formula	space group	case	functional	result
Y2TiO5	Pnma	temperature: 300	ML-r2SCAN	mean lattice thermal conductivity with one isotope of each element at 300 K by the Boltzmann equation in r2SCAN 8.1 W/(m K)
Sc5Gd3O12	Ia-3d, cubic	at 300 K	ML-r2SCAN	isotopically pure lattice thermal conductivity 2.34 W/(m K)
Ca2TeSe	R3m	-	ML-r²SCAN+rVV10	mean lattice thermal conductivity with one isotope of each element at 300 K by the Boltzmann equation in r2SCAN 2.57 W/(m K)
CaMg2P2	P-3m1	at 300 K	ML-r2SCAN	isotopically pure lattice thermal conductivity 8.2 W/(m K)